Learned estimates of DFT results for real and hypothetical materials:

NdNiPd$_{4}$S$_{5}$O in Pmmm; ML-r2SCAN; electronic density of states at the Fermi level N(E$_{F}$) 0.214 per eV per atom
RaZnSeO5 in C2/c; ML-r2SCAN; optical anisotropy Δn 0.064